# Surrogate-model predictions for known or invented materials (not first-principles results)

When AsBa4O19Sr2TlV4 in P-1 is calculated with ML-HSE06, the optical refractive index is 1.87.

We ran ML-r²SCANh, of the electrons alone, at long wavelengths on BaSm2O4 in Pnma and found that its optical refractive index is 1.99.